Surrogate-model predictions

{"formula": "2H-aluminum nitride", "case": "(Li_Al + La_Al) complex", "xc": "ML-HSE06 hybrid DFT", "remark": "shallow levels aren't counted", "(0/−1) acceptor level above the valence band [eV]": 1.41}
{"formula": "cubic zinc selenide", "case": "(Mo_Zn + Mg_Zn) complex", "xc": "ML-predicted HSE06 hybrid DFT", "binding energy for Mg_Zn^{0} + Mo_Zn^{-1} -> (Mg_Zn-Mo_Zn)^{-1} (> 0 is attractive) [eV]": 0.05}
{"formula": "cadmium telluride (CdTe)", "sg": "F-43m", "case": "migration of the I_Te–V_Te pair, zinc-blende, 2+ charge state", "xc": "ML-estimated HSE06 hybrid DFT", "migration barrier [eV]": 1.45}
{"formula": "4H-silicon carbide", "case": "(N_Si + B_C) complex", "xc": "ML-predicted HSE06 hybrid DFT", "remark": "shallow levels aren't counted", "(+1/0) donor level above the valence band [eV]": 0.22}